AuNiSi [I4$_1$md, no. 109], neutral V$_{Au}$ center, under gold-rich conditions by ML-r2SCAN → unrelaxed formation energy 0.9 eV
BaSiAs$_2$ [I$\bar{4}$2d, no. 122], neutral V$_{Ba}$ center, under barium-rich conditions by ML-r2SCAN → unrelaxed formation energy 4.6 eV
Zn$_9$Co$_2$Ir$_3$Pd$_6$Au$_{10}$ [I$\bar{4}$2m, no. 121], neutral V$_{Ir}$ center, under iridium-rich conditions by ML-r2SCAN → unrelaxed formation energy 0.8 eV
GeIrO$_4$ [I4$_1$md, no. 109], neutral V$_{Ir}$ center, under iridium-rich conditions by ML-r2SCAN → unrelaxed formation energy 7 eV
SrSiP$_2$ [P2$_1$2$_1$2$_1$, no. 19], neutral V$_{P}$ center, under phosphorus-rich conditions by ML-r2SCAN → unrelaxed formation energy 2.7 eV
Fe$_2$N [I4/mcm, no. 140], neutral V$_{Fe}$ center, under iron-rich conditions by ML-r2SCAN → unrelaxed formation energy 0.9 eV
Fe$_2$Ru$_2$O$_7$ [Fd$\bar{3}$m, no. 227], neutral V$_{O}$ center, under oxygen-rich conditions by ML-r2SCAN → unrelaxed formation energy 3.6 eV
ZrAl$_3$ [Pm$\bar{3}$m, no. 221], neutral V$_{Zr}$ center, under zirconium-rich conditions by ML-r2SCAN → unrelaxed formation energy 2.3 eV
orthorhombic La$_2$Ti$_2$O$_7$ [Cmc2$_1$, no. 36], neutral V$_{Ti}$ center, under titanium-rich conditions by ML-r2SCAN → unrelaxed formation energy 18 eV
FO$_4$ [P4/ncc, no. 130], neutral V$_{O}$ center, under oxygen-rich conditions by ML-r2SCAN+rVV10 → unrelaxed formation energy 1.4 eV
α-La$_2$S$_3$, neutral V$_{S}$ center, under sulfur-rich conditions by ML-r2SCAN → unrelaxed formation energy 4.0 eV
BaCuAs$_2$O$_7$ [P$\bar{1}$, no. 2], neutral V$_{O}$ center, under oxygen-rich conditions by ML-r2SCAN → unrelaxed formation energy 2.6 eV